Surrogate-model predictions for known or invented materials:

We ran ML-r2SCAN+rVV10 on the mercury–magnesium anti-site defect pair in MgHg₂ZnTe₄ in #121 (charge: 0) and found that its energy required to interchange two atoms on nearby lattice sites is -0.04 eV.
We ran ML-r2SCAN on Sr₅Nb₂Hg₆O₁₄ in #36 and found that its high-frequency relative permittivity is 4.89.
We ran ML-r2SCAN on PmWN₃ (1 0 0) in #33 (remark: 4f levels left out) and found that its IP is 5.44 eV.
We ran ML-G0W0 with spin-orbit coupling on CsCa6InAs2P4 in P-1 and found that its estimated Eg is 1.76 eV.